Approximate values from a learned model (not first-principles results).

Ca1 Hf3 S6 (space group C2/m, #12) by ML-r2SCAN+rVV10 => Re(ε) at 633 nm 3.8
Cu2 Ge3 Sc2 (space group Cmcm, #63) by ML-r²SCAN => Re(ε) at 633 nm 7.8
VCu5Se3N2 (space group R-3m) by ML-r2SCAN+rVV10 => Re(ε) at 633 nm 6.5
Ba2 Ca1 O7 Ru2 (space group P3m1, #156) by ML-r²SCAN => Re(ε) at 633 nm 3.2
Au3 Ca2 Ti1 (space group Cmmm, #65) by ML-r²SCAN => Re(ε) at 633 nm -4.7
Cu2 Mg1 Pt1 (space group I-4m2, #119) by ML-r²SCAN => Re(ε) at 633 nm -10.5
La3ScSi2 (space group P-6m2) by ML-r²SCAN => Re(ε) at 633 nm 3.0
B4 Ir1 Lu1 (space group Pbam, #55) by ML-r²SCAN => Re(ε) at 633 nm 7.6
MgPt2Ag (space group P4/mmm) by ML-r²SCAN => Re(ε) at 633 nm -5.8
Cu3 Hf2 In1 (space group Cmmm, #65) by ML-r²SCAN => Re(ε) at 633 nm 1.1
Ca4 Sb3 (space group I-43d, #220) by ML-r2SCAN+rVV10 => Re(ε) at 633 nm 8.5
La6 Ni13 Sc1 Sn9 Ti1 (space group F-43m, #216) by ML-r²SCAN => Re(ε) at 633 nm 1.1
CaNiAl9 (space group P63/mmc) by ML-r²SCAN => Re(ε) at 633 nm -13.1
Bi2 Ru1 Zn1 (space group F-43m, #216) by ML-r²SCAN => Re(ε) at 633 nm -0.6
Al2 Fe3 Sn4 V1 (space group P-3m1, #164) by ML-r²SCAN => Re(ε) at 633 nm 2.9
B2 La1 Mn2 (space group I4/mmm, #139) by ML-r²SCAN => Re(ε) at 633 nm 3.1
C2 Pt1 Sc4 (space group R-3m, #166) by ML-r²SCAN => Re(ε) at 633 nm 6.8
Bi1 Ga1 Pt2 (space group Pm, #6) by ML-r²SCAN => Re(ε) at 633 nm -7.4
Ag1 Cr1 Fe1 La6 Rh22 (space group P2/m, #10) by ML-r²SCAN => Re(ε) at 633 nm -10.0
Ti6SnN (space group C2/m) by ML-r²SCAN => Re(ε) at 633 nm 2.9
Ba1 Ga2 In6 (space group P4/mmm, #123) by ML-r²SCAN => Re(ε) at 633 nm -26.3
Ag2 Ga3 Sr2 Y2 Zr3 (space group P31m, #157) by ML-r²SCAN => Re(ε) at 633 nm -0.2
In2 Mg6 Pt1 (space group Immm, #71) by ML-r²SCAN => Re(ε) at 633 nm -15.9
F6 Ge1 In1 (space group Fm-3m, #225) by ML-r²SCAN => Re(ε) at 633 nm -0.2